Estimates, from a fitted model

Input parameters for Dy3Ti2C4 [P63mc]: ML-estimated c-axis lattice constant = 9.57 Å
Actually the ML-estimated out-of-plane lattice constant of SnZrDy (P4/nmm) is 8.57 Å.